Rough figures, taken from calculations and perturbed at random.

In the case of Al interstitial migration in cubic MgO (Fm-3m, rock-salt, charge state +1), the barrier to long-range migration in three dimensions from approximate HSE06 is 2.0 eV.
The approximate r2SCAN functional places the charge-state transition level (+/−) referenced to the VBM for the Cl(O)–Mg(Zr) complex in m-ZrO2 (remark: the host may rearrange around Cl_O–Mg_Zr(+1)) at 0.5 eV.
Question: For the F(O)–W(Hf) complex in monoclinic ordered Hf0.5Zr0.5O2 (Pc, modeled as an ordered alloy), what is the charge-state transition level (+/0) referenced to the VBM in approximate HSE06? Answer: 4.71 eV.
The segregation energy per defect that approximate r2SCAN assigns to a Σ27(115) grain boundary in Rh with substitutional S at the loose site is about -0.50 eV.
The table lists the approximate r2SCAN (Ansatz, on VASP's structure) change in electron Schottky barrier height for substitutional As on Si site 2 (2 Ge and 2 Si neighbors) in layer 3 of the a-Ti0.50(Si,Ge)0.50/Si0.5Ge0.5 interface (sample 12) as -0.80 eV.
When phosphorus substituted for arsenic at the interface of Al0.25Ga0.75As grown on GaAs(001) (at a coverage of 1.56 × 10¹⁴ atoms cm⁻²) is treated with approximate r2SCAN, the ΔE for solute transfer (bulk GaAs → bulk Al0.25Ga0.75As) is about 0.02 eV.
For a system consisting of ZnSe0.9375Te0.0625/Si0.125Ge0.875 on GaAs(110), the approximate HSE06+SOC band offset VBM(ZnSe0.9375Te0.0625) − VBM(Si0.125Ge0.875) is -1.4 eV.
Checked the approximate HSE06 E_bind (> 0 is attractive) for neutral defects for the S(N)–F(i) complex in alpha-GaN (remark: F_i can rearrange into a lower defect) and got about 2.79 eV.
The approximate HSE06 value of the migration barrier within the (0 0 1) plane for Zn interstitial migration in hexagonal WSe2 (P63/mmc, bulk 2H, charge state 0) is 0.6 eV.
The approximate HSE06+SOC functional places the band offset VBM(Mg0.3125Cd0.0625Zn0.625O) − VBM(ZnO) for the Mg0.3125Cd0.0625Zn0.625O–ZnO heterointerface grown on ZnO(0001) (remark: this method failed a lab check: barrier for holes) at -0.10 eV.
Q: What is the approximate HSE06 E_bind (> 0 is attractive) for (As(Te)–As(Te))[+] formed from As(Te)[0] + As(Te)[+] for the As(Te)–As(Te) complex in zinc-blende CdTe (remark: a lower state of As_Te–As_Te(+1) may be missing; the host may rearrange around As_Te(+1))? A: about 0.69 eV.
The approximate HSE06 data give the migration energy (Em) parallel to [0 0 1] for Co interstitial migration in orthorhombic HfO2 (Pca21, polar orthorhombic, charge state +3) (remark: At the highest saddle the closed shell isn't the lowest electronic state; If the spin changes on the way, to 4 unpaired electrons, the barrier in r2SCAN could be as low as 2.86 eV; If the spin changes on the way, to 4 unpaired electrons, the barrier in HSE06 could be as low as 2.84 eV; If the spin changes on the way, to 2 unpaired electrons, the barrier in r2SCAN in the smaller cell could be as low as 3.11 eV) as 4.13 eV.
The approximate r2SCAN number for the work per unit area to separate the interface without relaxation of a-ZrO2 with a crystalline Ti metal gate, with 7 interfacial O atoms per nm² (remark: a learned potential made the glass) is 3.6 J/m^2.
Method: approximate r2SCAN (VASP, on a learned potential's structure, cutoff ev: 450, mesh ang: 32); property: segregation energy per defect; structure: a Σ13(510) GB in Cu containing an interstitial C impurity in cavity 2; value: -0.60 eV.
As for the Ge(111)/ScRe2 interface (remark: this method failed its lab check), the Schottky barrier height for holes with approximate r2SCAN with HSE06 band edges comes out at -0.1 eV.
The approximate HSE06 data give the metastable charge-state transition level (4+/3+) under the CBM for the Cl(O)–Y(Zr) complex in m-ZrO2 as about 4.84 eV.
